A fitted model's guesses for possibly hypothetical materials:

## monoclinic Ga2O3 (100) with an orthorhombic CuTe (001) overlayer
ML-r²SCAN+rVV10 with HSE06 band edges results
remark: this method failed a lab check
Schottky barrier Φn: 0.93 eV

## trirutile Bi2MgO6 (100) with a cubic TiC (100) overlayer
ML-r²SCAN+rVV10 with HSE06 band edges results
remark: this method failed a lab check
Schottky barrier Φn: -0.87 eV

## I4/mmm ZrAl3(101) on R-3c Al2O3(01-12), fit 4
ML-r²SCAN+rVV10 with HSE06 band edges results
remark: this method failed a lab check
Schottky barrier Φn: 3.29 eV

## tetragonal PdS (110) with a L10 NbIr (101) overlayer
ML-r²SCAN+rVV10 with HSE06 band edges results
remark: this method failed a lab check
Schottky barrier Φn: -0.13 eV

## hexagonal K3Sb (10-10) with a rutile IrO2 (100) overlayer, fit 4
ML-r²SCAN+rVV10 with HSE06 band edges results
remark: this method failed a lab check
Schottky barrier Φn: 0.33 eV

## rhombohedral YOF (0001) with a monoclinic Hf2Te (100) overlayer
ML-r²SCAN+rVV10 with HSE06 band edges results
remark: this method failed a lab check
Schottky barrier Φn: 1.66 eV

## rhombohedral InSe (0001) with a bcc Mo (110) overlayer
ML-r²SCAN+rVV10 with HSE06 band edges results
remark: this method failed a lab check
Schottky barrier Φn: 0.57 eV

## cubic GaP (100) with a hexagonal ScB2 (10-11) overlayer, fit 2
ML-r²SCAN+rVV10 with HSE06 band edges results
remark: this method failed a lab check
Schottky barrier Φn: 1.36 eV

## tetragonal BaSrTi2O6 (110) [perovskite (100)] with a cubic TiW (100) [bcc (100)] overlayer
ML-r²SCAN+rVV10 with HSE06 band edges results
remark: this method failed a lab check
Schottky barrier Φn: 0.22 eV

## cubic InAs (100) with a fcc Au (100) overlayer
ML-r²SCAN+rVV10 with HSE06 band edges results
remark: this method failed a lab check
Schottky barrier Φn: -0.12 eV

## I41md TaAs(001) on P21/c HfO2(10-1)
ML-r²SCAN+rVV10 with HSE06 band edges results
remark: this method failed a lab check
Schottky barrier Φn: 1.33 eV

## cubic GaSb (110) with a cubic SrHg (100) overlayer
ML-r²SCAN+rVV10 with HSE06 band edges results
remark: this method failed a lab check
Schottky barrier Φn: 0.51 eV

## Fm-3m TiC(100) on Pnma Sr2Ge(001)
ML-r²SCAN+rVV10 with HSE06 band edges results
remark: this method failed a lab check
Schottky barrier Φn: 0.63 eV

## hexagonal CrSi2 (10-10) with a fcc Cu (100) overlayer
ML-r²SCAN+rVV10 with HSE06 band edges results
remark: this method failed a lab check
Schottky barrier Φn: 1.14 eV

## cubic CsPbF3 (100) with a tetragonal Ti5Te4 (110) overlayer
ML-r²SCAN+rVV10 with HSE06 band edges results
remark: this method failed a lab check
Schottky barrier Φn: 0.90 eV

## Fm-3m Ag(111) on Pna21 LiB3O5(100)
ML-r²SCAN+rVV10 with HSE06 band edges results
remark: this method failed a lab check
Schottky barrier Φn: 3.06 eV

## Fm-3m Pd(111) on P-31m CaSb2O6(10-12)
ML-r²SCAN+rVV10 with HSE06 band edges results
remark: this method failed a lab check
Schottky barrier Φn: 1.48 eV

## Fm-3m Ni(110) on I4/mcm KN3(112)
ML-r²SCAN+rVV10 with HSE06 band edges results
remark: this method failed a lab check
Schottky barrier Φn: 2.27 eV

## cubic CaO (100) with a CsCl-type NdHg (100) overlayer, fit 2
ML-r²SCAN+rVV10 with HSE06 band edges results
remark: this method failed a lab check; 4f levels left out
Schottky barrier Φn: 1.06 eV

## hexagonal Li3P (0001) with a fcc Pt (111) overlayer
ML-r²SCAN+rVV10 with HSE06 band edges results
remark: this method failed a lab check
Schottky barrier Φn: 0.18 eV

## tetragonal Cu2ZnGeSe4 (001) with a cubic TaC (100) overlayer
ML-r²SCAN+rVV10 with HSE06 band edges results
remark: this method failed a lab check
Schottky barrier Φn: 0.03 eV

## orthorhombic LiC (101) with a cubic TiW (110) [bcc (110)] overlayer
ML-r²SCAN+rVV10 with HSE06 band edges results
remark: this method failed a lab check
Schottky barrier Φn: 0.49 eV

## Pm-3m NbRh3(100) on P-43m Cu3VSe4(100), fit 2
ML-r²SCAN+rVV10 with HSE06 band edges results
remark: this method failed a lab check
Schottky barrier Φn: 0.63 eV

## tetragonal AlGaAs2 (112) [zincblende (110)] with a hexagonal NbN (10-11) overlayer
ML-r²SCAN+rVV10 with HSE06 band edges results
remark: this method failed a lab check
Schottky barrier Φn: 0.95 eV